Machine-learning estimates for known or invented materials

CsKSc2Ni2Mo2O16 (Cm) / ML-r2SCAN / 44 component of the elastic stiffness tensor in Voigt notation: 20.0 GPa